Rough figures, taken from calculations and perturbed at random

Formula  Space group  Case  Theory  Remark  Migration barrier (along [0 1 0]) [eV]
β-gallium oxide  #12  migration of the Hf$_\text{Ga}$–v$_\text{Ga}$ pair, q = -2  approximate HSE06 hybrid DFT  r2SCAN's barrier changed by -0.35 eV from the smaller supercell to the larger, so it may not be converged in the cell's size  2.53